Values estimated by a neural network for real and hypothetical materials

formula & symmetry & theory & mh [m_e] \\
\hline
tetragonal Al3CuS4SnTe2 & I-4 & ML-r2SCAN & 1.94 \\